ML estimates

With ML-DFT-r2SCAN, we obtain for a dilute Hf impurity in Fe (iron) (No. 223) a solution energy relative to the elemental solute of 0.3 eV.